Approximate values from a learned model for possibly hypothetical materials (not first-principles results):

GaPtGe (Pnma, #62), neutral gallium vacancy (V$_{Ga}$), Ga-rich | ML-DFT (PBEsol) | defect formation energy: 1.16 eV
K9NaFeSe17 (I212121), neutral Fe vacancy, Fe-rich | ML-r2SCAN+rVV10 | defect formation energy: 1.99 eV
Ba$_2$Ti$_3$O$_8$ (C2/c, #15), neutral oxygen vacancy (V$_{O}$), O-rich | ML-r2SCAN meta-GGA | defect formation energy: 5.57 eV
Ra$_9$BeS$_2$O$_{19}$ (P4$_1$, #76), neutral radium vacancy (V$_{Ra}$), Ra-rich | ML-r2SCAN meta-GGA | defect formation energy: 6.89 eV
Mg$_3$Al$_4$O$_9$ (P-1, #2), neutral magnesium vacancy (V$_{Mg}$), Mg-rich | ML-r2SCAN meta-GGA | defect formation energy: 8.76 eV
Ag$_2$MgSiS$_4$ (Pc, #7), neutral sulfur vacancy (V$_{S}$), S-rich | ML-r2SCAN meta-GGA | defect formation energy: 2.69 eV
Ba$_4$B$_2$Te$_2$S$_5$ (P4/mbm, #127), neutral sulfur vacancy (V$_{S}$), S-rich | ML-r2SCAN meta-GGA | defect formation energy: 3.81 eV
PtCu$_5$Al$_2$ (Pbam, #55), neutral aluminum vacancy (V$_{Al}$), Al-rich | ML-r2SCAN meta-GGA | defect formation energy: 1.84 eV
Ti$_3$Ga$_5$ (Ibam, #72), neutral gallium vacancy (V$_{Ga}$), Ga-rich | ML-r2SCAN meta-GGA | defect formation energy: 1.46 eV
GaTaO4 (Pbcn), neutral O vacancy, O-rich | ML-r2SCAN meta-GGA | defect formation energy: 5.54 eV
Ni2Zn11 (I-43m), neutral Ni vacancy, Ni-rich | ML-r2SCAN meta-GGA | defect formation energy: 1.13 eV
Ba$_2$B$_2$O$_5$ (P2/m, #10), neutral oxygen vacancy (V$_{O}$), O-rich | ML-r2SCAN meta-GGA | defect formation energy: 5.97 eV
Sr$_4$P$_2$O (I4/mmm, #139), neutral strontium vacancy (V$_{Sr}$), Sr-rich | ML-r2SCAN+rVV10 | defect formation energy: 3.80 eV
Ag2InAlO4 (P2/m), neutral O vacancy, O-rich | ML-r2SCAN meta-GGA | defect formation energy: 3.67 eV
Ho(SeO$_3$)Cl (Pnma, #62), neutral holmium vacancy (V$_{Ho}$), Ho-rich | ML-r2SCAN meta-GGA | defect formation energy: 14.93 eV
Au$_4$InBi (F-43m, #216), neutral indium vacancy (V$_{In}$), In-rich | ML-r2SCAN meta-GGA | defect formation energy: 0.44 eV
SrLa$_5$Ni$_2$N$_6$ (P4/nmm, #129), neutral nitrogen vacancy (V$_{N}$), N-rich | ML-r2SCAN meta-GGA | defect formation energy: 1.89 eV
BaCaMgSb2 (barium calcium magnesium antimonide) (Cmc2_1), neutral vacancy on the Ba sublattice, μ_Ba at the Ba-rich limit | ML-r2SCAN+rVV10 | defect formation energy: 4.31 eV
K$_2$GeP$_2$O$_7$ (P-42$_1$m, #113), neutral germanium vacancy (V$_{Ge}$), Ge-rich | ML-r2SCAN+U | defect formation energy: 4.66 eV
Ti$_3$Al$_2$PtO$_3$ (P4/mmm, #123), neutral oxygen vacancy (V$_{O}$), O-rich | ML-r2SCAN meta-GGA | defect formation energy: 5.09 eV
Ca$_{25}$Ge$_3$Au$_3$N$_{11}$ (I4mm, #107), neutral nitrogen vacancy (V$_{N}$), N-rich | ML-r2SCAN meta-GGA | defect formation energy: 1.56 eV
La$_3$Rh (Pnma, #62), neutral lanthanum vacancy (V$_{La}$), La-rich | ML-r2SCAN meta-GGA | defect formation energy: 1.77 eV
In$_2$Rh$_2$Sn (C2/c, #15), neutral indium vacancy (V$_{In}$), In-rich | ML-r2SCAN meta-GGA | defect formation energy: 1.78 eV
CaP2 (Pnma), neutral P vacancy, P-rich | ML-r2SCAN meta-GGA | defect formation energy: 0.95 eV